TiRhYO5 [Pbam] | ML-DD-RSH-CAM with spin-orbit coupling | predicted VBM–CBM gap: 3.59 eV
SrCeAuSe3 [Pnma] | ML-HSE06 hybrid DFT | predicted VBM–CBM gap: 1.91 eV
YSbSe [Imm2] | ML-HSE06 hybrid DFT | predicted VBM–CBM gap: 0.00 eV
Ge8H6S2O2 [P-1] | ML-HSE06 hybrid DFT | predicted VBM–CBM gap: 1.98 eV
RaBr2F8 [I-4] | ML-DD-r2SCANH with spin-orbit coupling | predicted VBM–CBM gap: 7.86 eV
GaSb2S4Cl [C2/m] | ML-HSE06 hybrid DFT | predicted VBM–CBM gap: 2.25 eV
In2CuSiAs4 [I-42m] | ML-GW (G₀W₀@r2SCAN) | predicted VBM–CBM gap: 0.16 eV
Cd3CuCl8 [C2/m] | ML-HSE06 hybrid DFT | predicted VBM–CBM gap: 2.77 eV
Np2CsRb2O7 [I4/mmm] | ML-HSE06 hybrid DFT | predicted VBM–CBM gap: 2.73 eV
PbSrSe2 [P4/mmm] | ML-HSE06 hybrid DFT | predicted VBM–CBM gap: 1.20 eV
Mg2HgZnO4 [I-4] | ML-HSE06 hybrid DFT | predicted VBM–CBM gap: 2.24 eV
In15ZnAs15Se [Cm] | ML-HSEsol | predicted VBM–CBM gap: 0.49 eV
ZnTl2KF5 [Immm] | ML-HSE06 hybrid DFT | predicted VBM–CBM gap: 4.63 eV
Ca2TeCl2 [P-3m1] | ML-HSE06 hybrid DFT | predicted VBM–CBM gap: 3.54 eV
C10H9VO6Zn [P-1] | ML-HSE06 hybrid DFT | predicted VBM–CBM gap: 3.88 eV
CaFeGe2IrRh3 [P4/nmm] | ML-HSE06 hybrid DFT | predicted VBM–CBM gap: 0.00 eV